Predictions of a model fitted to DFT for materials that may not exist (not simulated directly)

ML-r²SCAN+rVV10 predicts that Sc8AuO2 in R-3m has a ρλ product along the least favorable axis of 54 ×10⁻¹⁶ Ω m². ML-r²SCAN+U shifted to the HSE06 gap gives RhTc5(PO4)6 in P1 a maximum theoretical PV efficiency for a 0.5-micrometer-thick absorber (direct absorption only) of 19.2 %. ML-r²SCAN+U gives Zn4Fe2O7 in P21/m a Poisson's ratio σ of 0.361. ML-r²SCAN+rVV10 with HSE06 band edges predicts that cubic ZrO2(110)/tetragonal BaTiO3(100), lattice match 4 has a CBO (ZrO2 − BaTiO3) of 1.58 eV.